Properties predicted by machine learning for known or invented materials (not first-principles results).

We ran ML-r2SCAN on a learned potential's paths on Te migration by the vacancy mechanism in Sc5Te8 (R-3m) (path: the easiest) and found that its migration barrier is 1.2 eV.

We ran ML-hybrid DFT (HSE06) on Ho2SeS2 (C2/c) (remark: 4f levels left out) and found that its predicted band gap is 2.8 eV.

When Na<sub>3</sub>SbN (P2<sub>1</sub>) is calculated with ML-hybrid DFT (HSE06), the predicted band gap is 0.6 eV.

We ran ML-r2SCAN+rVV10 on AuPTe<sub>3</sub> (P-1) and found that its predicted band gap is 0.0 eV.